Machine-learning estimates, not calculations

{"compound": "F-43m CdTe(111)B on R-3m Sr3P2O8(0001)", "method": "surrogate r²SCAN+rVV10", "W_sep [J m⁻²]": 0.49}
{"compound": "P3121 BeF2(01-11) on Fm-3m Li2Te(110)", "method": "surrogate r²SCAN+rVV10", "W_sep [J m⁻²]": 0.97}
{"compound": "Ti3AlN(100)/BaMg2Sb2(0001)", "method": "surrogate r²SCAN+rVV10", "remark": "this method failed a lab check: work of separation", "W_sep [J m⁻²]": 1.49}
{"compound": "PdCoO2(01-15)/Nb3Ge(100)", "method": "surrogate r²SCAN+rVV10", "W_sep [J m⁻²]": 4.54}
{"compound": "hexagonal NbN(10-11)/LiI(100)", "method": "surrogate r²SCAN+rVV10", "remark": "this method failed a lab check: work of separation", "W_sep [J m⁻²]": 0.92}
{"compound": "LaCuO3(11-20)/Ho2O3(110)", "method": "surrogate r²SCAN+rVV10", "remark": "this method failed a lab check: work of separation", "W_sep [J m⁻²]": 1.76}
{"compound": "Pm-3m NbIr3(100) on I-42d ZnCN2(110)", "method": "surrogate r²SCAN+rVV10", "remark": "this method failed a lab check: work of separation", "W_sep [J m⁻²]": 1.57}
{"compound": "Pt2Ge(10-10)/TmAu(100)", "method": "surrogate r²SCAN+rVV10", "W_sep [J m⁻²]": 4.12}
{"compound": "InAs(111)A/AlSb(111)B", "method": "surrogate r²SCAN+rVV10", "W_sep [J m⁻²]": 2.13}
{"compound": "Pd(110)/InOF(011)", "method": "surrogate r²SCAN+rVV10", "remark": "this method failed a lab check: work of separation", "W_sep [J m⁻²]": 1.26}
{"compound": "W2C(111)/ZrC(100)", "method": "surrogate r²SCAN+rVV10", "W_sep [J m⁻²]": 3.45}
{"compound": "In(001)/hexagonal Co(10-10)", "method": "surrogate r²SCAN+rVV10", "W_sep [J m⁻²]": 2.33}
{"compound": "CuAl2(101)/MgAu(110)", "method": "surrogate r²SCAN+rVV10", "W_sep [J m⁻²]": 2.04}
{"compound": "LaGa2(10-12)/Au(111)", "method": "surrogate r²SCAN+rVV10", "W_sep [J m⁻²]": 2.35}
{"compound": "Na2O(111)/Lu2Si2O7(110)", "method": "surrogate r²SCAN+rVV10", "W_sep [J m⁻²]": 1.04}
{"compound": "P-62m TaN(10-11) on I4/m Hf5Te4(110)", "method": "surrogate r²SCAN+rVV10", "W_sep [J m⁻²]": 1.66}
{"compound": "Fm-3m InTe(100) on Pm-3m Cu3Au(111)", "method": "surrogate r²SCAN+rVV10", "W_sep [J m⁻²]": 1.43}
{"compound": "ZrSi(001)/rhombohedral InSe(0001)", "method": "surrogate r²SCAN+rVV10", "remark": "this method failed a lab check: work of separation", "W_sep [J m⁻²]": 0.79}
{"compound": "Pd(111)/SrSn(010)", "method": "surrogate r²SCAN+rVV10", "W_sep [J m⁻²]": 2.31}
{"compound": "ScB2(11-20)/TaN(10-11) (P-62m)", "method": "surrogate r²SCAN+rVV10", "W_sep [J m⁻²]": 3.71}
{"compound": "Cmcm NiB(111) on Fm-3m RbF(100)", "method": "surrogate r²SCAN+rVV10", "remark": "this method failed a lab check: work of separation", "W_sep [J m⁻²]": 0.36}
{"compound": "Pd20Te7(11-20)/PaAs2(001)", "method": "surrogate r²SCAN+rVV10", "W_sep [J m⁻²]": 1.71}
{"compound": "P42/n Hf3Ge(100) on P4/nmm SrTiN2(001)", "method": "surrogate r²SCAN+rVV10", "remark": "this method failed a lab check: work of separation", "W_sep [J m⁻²]": 2.12}
{"compound": "RuAl(110)/Ba2ZnBi2(011)", "method": "surrogate r²SCAN+rVV10", "remark": "this method failed a lab check: work of separation", "W_sep [J m⁻²]": 1.88}
{"compound": "Ga(010) on B-ended AlB2(0001) (aluminium diboride structure)", "method": "surrogate r²SCAN+rVV10", "remark": "this method has passed no lab check, and failed one on pairs that react", "W_sep [J m⁻²]": 2.05}
{"compound": "Ir(001)–C54-structured TiSi2(001) interface", "method": "surrogate r²SCAN+rVV10", "remark": "this method has passed no lab check, and failed one on pairs that react", "W_sep [J m⁻²]": 5.56}
{"compound": "ScSb(100)/CoF2(101)", "method": "surrogate r²SCAN+rVV10", "remark": "this method failed a lab check: work of separation", "W_sep [J m⁻²]": 0.89}
{"compound": "Ag2F(10-10)/InGaN2(100) [wurtzite (11-20)]", "method": "surrogate r²SCAN+rVV10", "remark": "this method failed a lab check: work of separation", "W_sep [J m⁻²]": 1.83}
{"compound": "Pd(100)/NaHoS2(10-14)", "method": "surrogate r²SCAN+rVV10", "remark": "this method failed a lab check: work of separation", "W_sep [J m⁻²]": 1.71}
{"compound": "P4/mmm TiAl(110) on I-42d CuInSe2(110)", "method": "surrogate r²SCAN+rVV10", "remark": "this method failed a lab check: work of separation", "W_sep [J m⁻²]": 1.65}
{"compound": "ScB2(11-20)/cubic C(111)", "method": "surrogate r²SCAN+rVV10", "remark": "this method failed a lab check: work of separation", "W_sep [J m⁻²]": 5.14}
{"compound": "LiZn(110)/HgIn(01-12)", "method": "surrogate r²SCAN+rVV10", "W_sep [J m⁻²]": 1.56}